Estimated by a model fitted to DFT

Formula & Symmetry & System & Functional & Remark & Result \\
\hline
CuAu-I ordered InGaAs2 & P-4m2 & C on Ga's site next to Cl on As's site, an ordered alloy & surrogate HSE06 & - & binding energy of the complex (C$_{\mathrm{Ga}}^{+}$ + Cl$_{\mathrm{As}}^{0}$ + e⁻ -> (C$_{\mathrm{Ga}}$–Cl$_{\mathrm{As}}$)$^{0}$, positive means attraction) 0.88 eV \\
c-In$_2$O$_3$ & - & tungsten–phosphorus defect pair (W$_{\mathrm{In}}$–P$_{\mathrm{O}}$) & surrogate HSE06 & - & binding energy of the complex (Fermi level at the host's own trapped hole's level, positive means attraction) -3.75 eV \\
zinc-blende GaAs & F-43m & F on As's site next to interstitial Cu & surrogate HSE06 & - & binding energy of the complex (F$_{\mathrm{As}}^{0}$ + Cu$_{\mathrm{i}}^{+}$ -> (F$_{\mathrm{As}}$–Cu$_{\mathrm{i}}$)$^{+}$, positive means attraction) 0.83 eV \\
ZnTe & F-43m & Mo migration by the vacancy mechanism, zinc-blende, on Zn's site, paired with a vacancy of Zn, charge -2 & ML-HSE06 & - & migration barrier 1.63 eV \\
molybdenite (MoS$_2$) & P6$_3$/mmc & titanium–silicon defect pair (Ti$_{\mathrm{Mo}}$–Si$_{\mathrm{S}}$) & ML-HSE06 & - & binding energy of the complex (n-type limit, E$_F$ = E$_c$, positive means attraction) -0.88 eV \\
zincite (ZnO) & - & sodium–titanium defect pair (Na$_{\mathrm{i}}$–Ti$_{\mathrm{Zn}}$) & estimated HSE06 & shallow levels aren't counted & (3+/2+) CTL above the VBM 1.85 eV \\
diamond cubic Si & - & platinum–palladium defect pair (Pt$_{\mathrm{Si}}$–Pd$_{\mathrm{Si}}$) & estimated HSE06 & - & binding energy of the complex (neutral defects, positive means attraction) 1.22 eV \\
monoclinic Ga$_2$O$_3$ & - & titanium–carbon defect pair (Ti$_{\mathrm{Ga}}$–C$_{\mathrm{Ga}}$) & estimated HSE06 & - & binding energy of the complex (C$_{\mathrm{Ga}}^{+}$ + Ti$_{\mathrm{Ga}}^{+}$ -> (C$_{\mathrm{Ga}}$–Ti$_{\mathrm{Ga}}$)$^{2+}$, positive means attraction) 0.07 eV \\